Estimates for ideal, clean interfaces

When F-43m NiMnSb(110) grown on I-42d CuInSe2(110) is calculated with ML-estimated r²SCAN+rVV10 (remark: this method failed a lab check: work of separation), the work per unit area to separate the interface into two free surfaces is 1.5 J/m2.
When Cmcm Pd3S(110) grown on I4/m Ti5Te4(100) is calculated with ML-estimated r²SCAN+rVV10, the work per unit area to separate the interface into two free surfaces is 1.8 J/m2.
We ran ML-estimated r²SCAN+rVV10 on Fddd Ag2SO4(011) grown on P-4m2 AlInP2(112) [zincblende (110)] and found that its work per unit area to separate the interface into two free surfaces is 1.6 J/m2.
We ran ML-estimated r²SCAN+rVV10 on R-3m RbHoSe2(10-14) grown on R3m GeTe(11-20) and found that its work per unit area to separate the interface into two free surfaces is 0.5 J/m2.
When Pt(111) on SiO2(100) (rutile structure) is calculated with ML-estimated r²SCAN+rVV10 (remark: this method failed a lab check: a work of adhesion's change between two substrates), the reversible work per unit area to separate the interface into two free surfaces is 0.4 J/m2.
We ran ML-estimated r²SCAN+rVV10 on P4/mcc TaTe4(110) grown on P213 OsSi(110) (remark: this method failed a lab check: work of separation) and found that its work per unit area to separate the interface into two free surfaces is 1.6 J/m2.
We ran ML-estimated r²SCAN+rVV10 on P6/mmm ThIr5(10-10) on P42/mnm MoO2(100) and found that its work per unit area to separate the interface into two free surfaces is 2.5 J/m2.
We ran ML-estimated r²SCAN+rVV10 on the ZnGa2O4(001) (spinel type)/CuZn(110) interface (remark: this method failed a lab check: a work of adhesion's change between two substrates) and found that its reversible work per unit area to separate the interface into two free surfaces is 1.1 J/m2.
When Fm-3m Fe3Si(100) grown on Fm-3m TaN(100) is calculated with ML-estimated r²SCAN+rVV10, the work per unit area to separate the interface into two free surfaces is 3.3 J/m2.
When Fe(110) on Ta-ended Ta2N(0001) (ε-Fe2N structure) is calculated with ML-estimated r²SCAN+rVV10 (remark: this method has passed no lab check, and failed one on pairs that react), the reversible work per unit area to separate the interface into two free surfaces is 5.5 J/m2.
We ran ML-estimated r²SCAN+rVV10 on Pm-3m TiRe(110) grown on P63/mmc Nb2GaC(10-10) and found that its work per unit area to separate the interface into two free surfaces is 3.5 J/m2.
We ran ML-estimated r²SCAN+rVV10 on I41/amd ZrSiO4(110) grown on P-4m2 CdZnTe2(112) [zincblende (110)] and found that its work per unit area to separate the interface into two free surfaces is 0.5 J/m2.